# Properties predicted by machine learning for materials that may not exist (not first-principles results)

Calculations on Ga3Zn5MgSb3N12 [Pc] with ML-r2SCAN+rVV10 yield an estimated VBM–CBM gap of 1.26 eV.
Calculations on ErAs in contact with Ge (111) with ML-r2SCAN yield an energy per unit interface area of 0.62 J/m².
Calculations on Au and Ta on each other's sites in Ta14AuS2 [R-3] (charge: 0) with ML-r2SCAN yield a ΔE for site exchange of a nearby atom pair of 0.20 eV.
With ML-r2SCAN, we obtain for Ni3Cr4Al9Ta2 [P6_3/mmc] a bulk modulus B of 140 GPa.
Calculations on Hf4LiAgSe8 [F-43m] with ML-r2SCAN yield an intraband plasma frequency of 2.29 eV.
With ML-r2SCAN, we obtain for the (11-20) surface of Zn4InFeO7 [P63/mmc] (from the bulk band edges) an ionization potential of 5.66 eV.
With ML-r2SCAN+rVV10, we obtain for a CaCO3 (10-14)/tetragonal GeO2 (100) stack (remark: this method failed a lab check) a W_sep of 0.79 J/m².
With ML-r2SCAN with HSE06 band edges, we obtain for hydrogen at an interstitial site (H_i) in ZnCO3 [R-3c] (remark: further charges may be stable) a (0/+) defect level above the top of the valence band of 3.72 eV.
Calculations on GaScRh2 [Fm-3m] with ML-r2SCAN yield an intraband plasma frequency of 2.65 eV.
Calculations on NpSn2F8 [C2/m] with ML-r2SCAN+rVV10 yield a valence-band hole effective mass of 5.0 mₑ.
With ML-r2SCAN, we obtain for the (001) surface of C17H14N2O4 [P-1] a surface energy of 0.06 J/m².
With ML-r2SCAN+rVV10 with HSE06 band edges, we obtain for a phosphorus dopant on a selenium site (P_Se) in LaSe2 [P2_1/c] (remark: further charges may be stable) a (-/0) defect level above the top of the valence band of 0.00 eV.